Surrogate-model predictions

Crystal & Space group & System & Theory & Result \\
\hline
diamond cubic Si & Fd-3m & O-on-Si substitution next to the Zn_Si substitutional defect & ML-HSE06 & reaction energy gain for O_Si(0) + Zn_Si(-1) → O_Si–Zn_Si(-1) 2.27 eV \\
bixbyite Y2O3 & - & Lu_Y-H_i complex & estimated HSE06 & reaction energy gain for Lu_Y(0) + H_i(-1) → Lu_Y–H_i(-1) 0.01 eV \\
zinc-blende InP & - & Be at a site normally held by In adjacent to the Sc-on-In substitution & surrogate HSE06 & binding energy (positive if they attract) (Fermi level at the conduction band's bottom) -0.01 eV \\
bixbyite Sc2O3 & - & Ta on the Sc sublattice immediately neighbouring the V_O defect & ML-predicted HSE06 & reaction energy gain for Ta_Sc(+1) + v_O(0) → Ta_Sc–v_O(+1) 0.67 eV \\
crystalline InGaZnO4, with Ga and Zn ordered in rows & - & Ba_Ga-Ge_Zn complex & ML-estimated HSE06 & Fermi-level-dependent binding energy at the valence band's top -0.37 eV \\
tetragonal SrTiO3 & I4/mcm & vanadium in an interstitial position neighboring a carbon substitutional on titanium & estimated HSE06 & E_bind (C_Ti^{0} + vanadium_i^{+2} -> (C_Ti-vanadium_i)^{+2}, isolated defects minus complex) 1.04 eV \\
litharge-type SnO & - & Y_Sn-Mn_i complex & ML-predicted HSE06 & binding energy of the neutral pair -0.03 eV \\
θ-Al2O3 & C2/m & one Mn atom in an interstitial position next to Nb on the Al sublattice & estimated HSE06 & energy released by the reaction Nb_Al(+1) + Mn_i(+1) → Nb_Al–Mn_i(+2) -0.03 eV \\